Neural-network predictions for real and hypothetical materials

Calculations on Ba3YPd3Ge20 in R-3, no. 148 with ML-r2SCAN meta-GGA yield a bulk modulus of 70 GPa.
With ML-HSE06 hybrid DFT, we obtain for H15C19Br2N3 in P2_12_12_1, no. 19 a predicted energy gap of 3.70 eV.
With ML-HSE06 hybrid DFT, we obtain for ScCr2O4 in C2/m a predicted energy gap of 2.40 eV.
Calculations on an Al3Sb/a-Al2O3 stack with ML-r2SCAN meta-GGA (remark: a learned potential made the glass; this method failed a lab check) yield an eWF of 3.66 eV.
Calculations on the (110) surface of Pd4Be3Si in Im-3m with ML-r2SCAN meta-GGA yield a WF of 4.97 eV.
Calculations on In2TiS5 in P-1, no. 2 with ML-r2SCAN meta-GGA yield an isotopically pure average lattice thermal conductivity at room temperature (r2SCAN, BTE) of 1.51 W/mK.
Calculations on H(i) in PtO2 in R-3m, no. 166 with ML-r2SCAN+rVV10 with HSE06 band edges (remark: further charges may be stable) yield a transition level ε(0/−) measured from the VBM of 2.40 eV.
Calculations on Be2Si2BiF3 in C2, no. 5 with ML-r2SCAN meta-GGA yield an isotopically pure average lattice thermal conductivity at room temperature (r2SCAN, BTE) of 5.1 W/mK.
With ML-r2SCAN+rVV10, we obtain for cubic Cu3Au(100) on top of triclinic HfZrO4(001) [baddeleyite (001)] (remark: this method failed a lab check) a W_sep of 1.39 J m-2.
Calculations on the (1 0 0) face of Y2RuO5 in Pnma, no. 62 with ML-r2SCAN meta-GGA yield an ionization energy of 4.35 eV.
With ML-r2SCAN meta-GGA, we obtain for amorphous Sb28Si23Se49 (remark: a learned potential made the glass) a static dielectric constant of 12.4.
Calculations on Ca3Bi2S6 in R-3m, no. 166 with ML-HSE06 hybrid DFT yield a predicted energy gap of 1.89 eV.